Predictions of a model fitted to DFT for possibly hypothetical materials (not calculations):

Ag at infinite dilution in molybdenum (Mo) in Im-3m, no. 229 was studied in ML-DFT (r2SCAN), where its solution energy E_sol (elemental solute reference) equals 1.98 eV.
Within ML-DFT (r2SCAN), TiPd5Au2 in P4/mmm is found to have a shear modulus of 61 GPa.
Within ML-HSEsol, MgZrSe3 in Pnma, no. 62 is found to have a predicted band gap of 1.28 eV.
A (110) slab of TlSb15I48 in Cm, no. 8 was studied in ML-r²SCAN+rVV10, where its surface energy per unit area equals 0.16 J m⁻².
amorphous Si77Al23 oxynitride with 18% N was studied in ML-r²SCAN with HSE06's shift (remark: a learned potential made the glass; this method failed a lab check), where its predicted Tauc gap equals 5.95 eV.
LaCo2F7 in Cm, no. 8 was studied in ML-r²SCAN+U, where its formation energy from the elements equals -3.13 eV atom⁻¹.
monolayer MoTe2 on Sn(100) was studied in ML-r²SCAN+rVV10 with HSE06 band edges (remark: this method failed a lab check), where its Schottky barrier to the conduction band equals 0.56 eV.
A (100) slab of sodium tungstate (Na2WO4) in C2/m, no. 12 (from the bulk band edges) was studied in ML-DFT (r2SCAN), where its IP equals 5.98 eV.
Rh(100)/single-layer SnS was studied in ML-r²SCAN+rVV10 with HSE06 band edges (remark: this method failed a lab check), where its Schottky barrier to the conduction band equals 0.62 eV.
β1-trinickel silicide was studied in ML-r²SCAN+rVV10, where its formation energy from the elements equals -0.42 eV atom⁻¹.
Within ML-DFT (r2SCAN), KNd2VO6 in C2/m, no. 12 is found to have a low-frequency dielectric constant of 12.5.
Within ML-HSE06+SOC, the junction between In0.5625Al0.4375As and In0.5Al0.4375Ga0.0625As0.875Sb0.125, coherently strained to (001)-oriented InP (remark: this method failed a lab check) is found to have a ΔE_v (In0.5625Al0.4375As relative to In0.5Al0.4375Ga0.0625As0.875Sb0.125) of -0.19 eV.
Within ML-DFT (r2SCAN), KCa2Ti2CuSe7 in P21/m, no. 11 is found to have an effective mass of a hole (m*_h) of 0.98 mₑ.
germanium-selenium-sulfur glass (10 at.% Ge, 84 at.% Se and 6 at.% S) was studied in ML-r²SCAN+D3 (remark: a learned potential made the glass), where its ΔE_f equals 0.00 eV atom⁻¹.
Within ML-DFT (r2SCAN), an amorphous SiO2–HfO2 dielectric stack incorporating a layer of P–Al–O with cation fractions of 75% P and 25% Al (remark: a learned potential made the glass; this method failed a lab check; the HfO2 is largely crystalline) is found to have a threshold-voltage change (ΔV_TH) of -0.281 V.
A (012) slab of TlY2BiO7 in C2, no. 5 (from the bulk band edges) was studied in ML-hybrid DFT (HSE06), where its IP equals 7.29 eV.
Within ML-r²SCAN+rVV10, monolayer SnSe2 on Ir(111) is found to have an unrelaxed work of separation W_sep of 2.80 J m⁻².
Within ML-r²SCAN+U, a neutral calcium vacancy in CaV3Te7 in Pnma, no. 62 (μ_Ca at the Ca-rich limit) is found to have a formation energy of 4.06 eV.
CoGaAlS4 in P4122, no. 91 was studied in ML-r²SCAN+rVV10, where its conduction-band effective mass equals 5.4 mₑ.
Within ML-HSE06+SOC, the junction between AlAs0.0625Sb0.9375 and Cd0.375Mg0.625S0.9375Se0.0625, coherently strained to (001)-oriented InP (remark: this method failed a lab check) is found to have a ΔE_v (AlAs0.0625Sb0.9375 relative to Cd0.375Mg0.625S0.9375Se0.0625) of 2.31 eV.
Within ML-DFT (r2SCAN), RhAgSn6 in R-3, no. 148 is found to have a predicted band gap of 0.00 eV.
Within ML-r²SCAN+rVV10, AgCu4O4 in F-43m, no. 216 is found to have a predicted band gap of 0.00 eV.
Within ML-r²SCAN+rVV10, Hf24.3Al8.3Sn2.1O65.3 glass (remark: a learned potential made the glass) is found to have a ρ of 8.16 g/cm3.
Within ML-HSE06+SOC, the junction between Sn and Al0.8125Ga0.1875As0.1875P0.8125, coherently strained to (110)-oriented GaAs (remark: this method failed a lab check) is found to have a ΔE_c (Al0.8125Ga0.1875As0.1875P0.8125 relative to Sn) of 0.21 eV.